Estimates, from a fitted model

# ML-estimated total thermal conductivity [W/(m K)]; ML-estimated volume per atom [Å³ per atom]; ML-estimated formation enthalpy [eV/atom]; ML-estimated bulk modulus B [GPa]
MgGeP2 = 21.5 21.9 -0.41 71
Ru0.95Nd0.05S1.97 = 13.7 14.99 -0.73 180
Si3CuB4 = 25.8 10.78 -0.10 158
YPdSn = 15.6 21.6 -1.0 98
As0.96P0.04F5 = 1.69 14.80 -2.2 8.6
CoCuS2 = 7.5 16.05 -0.46 98
Zr6Sb6Rh10Au3 = 7.3 17.45 -0.8 160
YbCd2Bi2 (P-3m1, trigonal) = 1.47 29.6 -0.39 43.4